Values estimated by a neural network for possibly hypothetical materials

| Formula | Space group | Functional | Electron Fröhlich parameter α$_e$ |
|---|---|---|---|
| PbThSeS$_3$ | I4/m | ML-r²SCAN | 1.47 |
| SnBeAg$_2$S$_4$ | I$\bar{4}$2m | ML-r²SCAN | 0.40 |
| ScNaSe$_2$ | R$\bar{3}$m | ML-r²SCAN | 1.64 |
| BiInZnSe$_2$S$_2$ | Imma | ML-r²SCAN | 0.89 |
| BaAs | P$\bar{6}$2m | ML-r²SCAN+rVV10 and r²SCAN | 0.89 |
| Cr$_2$Ca$_2$O$_7$ | Fd$\bar{3}$m | ML-r²SCAN | 1.39 |
| VGaO$_4$ | C2/m | ML-r²SCAN | 5.0 |
| HfBeN$_2$ | R3 | ML-r²SCAN | 1.33 |
| Li$_3$BAs$_2$O$_8$ | P$\bar{1}$ | ML-r²SCAN | 2.29 |
| GaBaSbO | P6$_3$mc | ML-r²SCAN | 0.57 |
| MoSr$_2$O$_5$ | I4mm | ML-r²SCAN | 6.9 |
| Al$_3$BC$_3$ | P6$_3$/mmc | ML-r²SCAN | 1.06 |
| RbNbTe2 | P63/mmc | ML-r²SCAN+rVV10 and r²SCAN | 0.269 |
| TlCu(SO4)(OH) | P21/m | ML-r²SCAN | 13.0 |
| FeNi$_2$S$_3$ | P6$_3$/mcm | ML-r²SCAN+rVV10 and r²SCAN | 0.259 |
| Tb$_3$ONTe$_2$ | P2$_1$ | ML-r²SCAN | 2.16 |
| NaSr$_2$SbS$_5$ | Pnma | ML-r²SCAN+rVV10 and r²SCAN | 2.16 |
| MoSrRa$_2$O$_6$ | P2$_1$ | ML-r²SCAN | 3.68 |
| SnPtNb | C2 | ML-r²SCAN | 0.264 |
| CdAu2S4 | I41/a | ML-r²SCAN | 0.53 |
| CdMg$_2$SeTe$_2$ | Cmc2$_1$ | ML-r²SCAN+rVV10 and r²SCAN | 0.56 |
| LaSbH$_8$ | R$\bar{3}$m | ML-r²SCAN+rVV10 and r²SCAN | 1.87 |
| Bi$_2$Al$_4$B$_4$O$_{15}$ | Pm | ML-r²SCAN | 3.32 |
| ErLa2O4Cl | P63 | ML-r²SCAN | 3.54 |
| RbH20C15IN4 | P212121 | ML-r²SCAN+rVV10 and r²SCAN | 7.6 |
| SrCdPF | P4/nmm | ML-r²SCAN | 1.12 |
| Mg2InAg2SbTe5 | Fmm2 | ML-r²SCAN+rVV10 and r²SCAN | 0.42 |
| MnCa$_3$Ge$_5$O$_{14}$ | Pnma | ML-r²SCAN | 1.96 |
| YLiTe$_2$ | R$\bar{3}$m | ML-r²SCAN | 1.29 |
| Al$_2$Mg$_5$P$_6$ | Pbam | ML-r²SCAN | 0.60 |
| GaZn$_2$RbSe$_4$ | I$\bar{4}$2m | ML-r²SCAN+rVV10 and r²SCAN | 0.69 |
| ScYS3 | P21/m | ML-r²SCAN+rVV10 and r²SCAN | 1.48 |